At the ML-r2SCAN+rVV10 level, Sm3Sc12BiS24 in Pnn2 (at 300 K) shows a lattice thermal conductivity in 100 nm grains of 1.21 W/(m K).
According to ML-r²SCAN, Li8PtO6 in R-3 (at 300 K) has a lattice thermal conductivity in 100 nm grains of 3.58 W/(m K).
According to ML-r²SCAN, BaGaIO6 in P312, no. 149 (T = 300 K) has a lattice thermal conductivity in 100 nm grains of 4.16 W/(m K).
According to ML-r2SCAN+rVV10, Se3Sn4Te in R3m, no. 160 (T = 300 K) has a lattice thermal conductivity in 100 nm grains of 0.99 W/(m K).
According to ML-r²SCAN, Sc6WO12 in R-3 (at 300 K) has a lattice thermal conductivity in 100 nm grains of 3.79 W/(m K).
According to ML-r2SCAN+rVV10, MgCdTe2 in Cm (at 300 K) has a lattice thermal conductivity in 100 nm grains of 2.02 W/(m K).
At the ML-r²SCAN level, Ba3Ca2O14Si4Sr in Cm, no. 8 (T = 300 K) shows a lattice thermal conductivity in 100 nm grains of 1.21 W/(m K).
At the ML-r2SCAN+rVV10 level, BiCl12Li4Sb in I41/amd, no. 141 (T = 300 K) shows a lattice thermal conductivity in 100 nm grains of 0.65 W/(m K).
According to ML-r²SCAN, Ba2OSb2Zn2 in P212121, no. 19 (T = 300 K) has a lattice thermal conductivity in 100 nm grains of 1.41 W/(m K).
According to ML-r²SCAN, BaF2O7Si2Y2 in P-1, no. 2 (T = 300 K) has a lattice thermal conductivity in 100 nm grains of 2.18 W/(m K).
At the ML-r²SCAN level, Al3InO3Se3 in P-1, no. 2 (T = 300 K) shows a lattice thermal conductivity in 100 nm grains of 2.40 W/(m K).
At the ML-r2SCAN+rVV10 level, BiCa2MgSb in P21/m, no. 11 (T = 300 K) shows a lattice thermal conductivity in 100 nm grains of 1.01 W/(m K).
According to ML-r²SCAN, CaClGeS in P-3m1, no. 164 (T = 300 K) has a lattice thermal conductivity in 100 nm grains of 3.95 W/(m K).
At the ML-r²SCAN level, AlInO5Si in Pnma, no. 62 (T = 300 K) shows a lattice thermal conductivity in 100 nm grains of 5.1 W/(m K).
At the ML-r2SCAN+U level, CsNpO8P2 in P-3, no. 147 (T = 300 K) shows a lattice thermal conductivity in 100 nm grains of 1.26 W/(m K).
At the ML-r²SCAN level, As2GeSi18 in R-3m, no. 166 (T = 300 K) shows a lattice thermal conductivity in 100 nm grains of 14.6 W/(m K).
According to ML-r²SCAN, NaOH·4H2O in P212121 (at 300 K) has a lattice thermal conductivity in 100 nm grains of 1.62 W/(m K).
At the ML-r2SCAN+U+rVV10 level, Cl6K3NaZn in P-1, no. 2 (T = 300 K) shows a lattice thermal conductivity in 100 nm grains of 0.63 W/(m K).
At the ML-r2SCAN+rVV10 level, Au2GeS2Se2Zr in C2, no. 5 (T = 300 K) shows a lattice thermal conductivity in 100 nm grains of 1.14 W/(m K).
At the ML-r²SCAN level, half-Heusler BiPtSc (T = 300 K) shows a lattice thermal conductivity in 100 nm grains of 5.6 W/(m K).
According to ML-r²SCAN, FPrTe in P4/nmm, no. 129 (T = 300 K) has a lattice thermal conductivity in 100 nm grains of 2.84 W/(m K).
At the ML-r2SCAN+rVV10 level, CuNpRbSe3 in P4/mcc, no. 124 (T = 300 K) shows a lattice thermal conductivity in 100 nm grains of 1.44 W/(m K).
At the ML-r²SCAN level, CdLu2O4 in Pbcm (at 300 K) shows a lattice thermal conductivity in 100 nm grains of 3.00 W/(m K).
At the ML-r²SCAN level, Cu2GaLiP4 in I-42m, no. 121 (T = 300 K) shows a lattice thermal conductivity in 100 nm grains of 3.38 W/(m K).